Estimated by a model fitted to DFT

Q: What does estimated HSE06 give for a H interstitial beside Si in place of one O atom in m-HfO2?
A: The stabilization energy of the pair in Si_O(-2) + H_i(-1) → Si_O–H_i(-3) is 0.11 eV.

Task: estimate the ML-predicted HSE06 result for Cu on Ti's site next to Nb on Ti's site in rutile TiO2 (P42/mnm) (remark: shallow levels aren't counted).
Answer: E_C − ε(+1/0) 2.96 eV

Task: estimate the ML-predicted HSE06 result for As in place of one N atom next to Si replacing an Al atom in wurtzite AlN.
Answer: fixed-charge binding energy for As_N(0) + Si_Al(-1) → As_N–Si_Al(-1) 1.28 eV

Q: What does ML-predicted HSE06 give for a complex of a C_i interstitial and interstitial H in β-Si3N4?
A: The binding energy (positive if they attract) (C_i(0) + H_i(-1) → C_i–H_i(-1)) is 2.82 eV.

Q: What does ML-estimated HSE06 give for Zn on Zr's site next to interstitial H in ZrSiO4 (I41/amd)?
A: The binding energy of the -3 complex is -0.61 eV.

Q: What does ML-r2SCAN give for interstitial As in the +1 charge state in HfZrO4 (ordered ferroelectric)?
A: The migration barrier is 1.22 eV.

Q: What does surrogate HSE06 give for the Sc_C-Si_C complex in 4H-SiC?
A: The energy gain upon Sc_C(+1) + Si_C(0) → Sc_C–Si_C(+1) is 0.79 eV.

Task: estimate the surrogate HSE06 result for a complex of Be in place of one Ga atom and C on the Ga site in monoclinic Ga2O3.
Answer: E_B (neutral) 3.61 eV